Machine-learning estimates, not calculations

{"formula": "Pm-3m MgAg (111)/Fm-3m Rb2Te (111)", "xc": "estimated r²SCAN+rVV10", "remark": "this method failed a lab check: work of separation", "work of separation [J/m²]": 0.5}
{"formula": "I4/mmm TiAl3(001) on R-3m LiPb(10-11)", "xc": "estimated r²SCAN+rVV10", "work of separation [J/m²]": 1.9}
{"formula": "P-1 Bi4O7(100) on Pnnm InS(010)", "xc": "estimated r²SCAN+rVV10", "work of separation [J/m²]": 0.7}
{"formula": "Pnma ZrPtGe (100)/Fd-3m MgAl2O4 (100)", "xc": "estimated r²SCAN+rVV10", "remark": "this method failed a lab check: work of separation", "work of separation [J/m²]": 2.7}
{"formula": "P-6m2 LiPd (0001)/P4_12_12 SiO2 (101)", "xc": "estimated r²SCAN+rVV10", "remark": "this method failed a lab check: work of separation", "work of separation [J/m²]": 3}
{"formula": "C2/c Pd5B2 (100)/Fm-3m YB12 (110)", "xc": "estimated r²SCAN+rVV10", "work of separation [J/m²]": 3}
{"formula": "Immm Nb3B4 (001)/Cmcm Ca3VN3 (100)", "xc": "estimated r²SCAN+rVV10", "remark": "this method failed a lab check: work of separation", "work of separation [J/m²]": 1.3}
{"formula": "Pm-3m CsAu (110)/Pnma SrZrO3 (001)", "xc": "estimated r²SCAN+rVV10", "work of separation [J/m²]": 0.9}
{"formula": "Cu3Au (111) on TiAl-terminated Ti3AlC (001) (antiperovskite type)", "xc": "estimated r²SCAN+rVV10", "remark": "this method has passed no lab check, and failed one on pairs that react", "work of separation [J/m²]": 3}
{"formula": "I4/m Hf5Te4 (110)/P6_3/mcm Ti5Si3 (10-10)", "xc": "estimated r²SCAN+rVV10", "work of separation [J/m²]": 2.4}
{"formula": "I4/mcm Zr2Si (101)/I4/mmm Pa (110)", "xc": "estimated r²SCAN+rVV10", "work of separation [J/m²]": 3.3}
{"formula": "P6_3mc ZnO (0001)B/P-3m1 MgAl2C2 (0001)", "xc": "estimated r²SCAN+rVV10", "work of separation [J/m²]": 2.7}
{"formula": "I4/mcm RbN3(001) on Fm-3m Li2Te(110)", "xc": "estimated r²SCAN+rVV10", "work of separation [J/m²]": 0.5}
{"formula": "Cmcm Hf3AlN (001)/Pnma LaYO3 (100)", "xc": "estimated r²SCAN+rVV10", "remark": "this method failed a lab check: work of separation", "work of separation [J/m²]": 2}
{"formula": "Pm-3m SrTl (110)/Pna2_1 BiInO3 (010)", "xc": "estimated r²SCAN+rVV10", "remark": "this method failed a lab check: work of separation", "work of separation [J/m²]": 1.8}
{"formula": "R-3c NaNO3(10-14) on Cmce FeSi2(010)", "xc": "estimated r²SCAN+rVV10", "work of separation [J/m²]": 0.9}